# Output of a DFT surrogate (not first-principles results)

Ag2PbBeS4 in I-4 by ML-r²SCAN+rVV10 -> electron effective mass 0.196 m_e
BaSrLa4O8 in Pmc21 by ML-DFT-r2SCAN -> electron effective mass 0.85 m_e